Surrogate-model predictions

We ran estimated HSE on Y diffusing interstitially in 4H-SiC (+1 charge state) and found that its migration barrier is 2.44 eV.
When Br diffusing interstitially in diamond-cubic Si (-1 charge state) is calculated with ML-predicted r²SCAN, the migration barrier is 1.14 eV.